Crystal	Space group	Case	Method	Remark	Result
NaErSe2O8	I-4	(110) surface	ML-DFT (r2SCAN)	-	surface energy per unit area 0.70 J/m²
monoclinic K4ThMo4O16	C2/c	H in an interstitial position (H_i), in the growth regime where the defect forms most readily	ML-r²SCAN with HSE06 band edges	further charges may be stable	E_form (E_F at midgap) 0.18 eV
triclinic Ge2NbO6	P-1	As at the Nb position (As_Nb), in the growth regime where the defect forms most readily	ML-r²SCAN with HSE06 band edges	further charges may be stable	E_form (E_F at midgap) 0.64 eV
cubic TiW(100) [bcc (100)] contact on trigonal Rb2PtC2(10-10)	-	-	ML-r²SCAN+rVV10 with HSE06 band edges	this method failed a lab check	n-SBH 0.91 eV